hexagonal W3Te2Se4 (P-6m2), substitutional fluorine on the tellurium site (F_Te); ML-HSE06 (remark: further charges may be stable); charge-state transition level (+/0) referenced to the VBM: 1.02 eV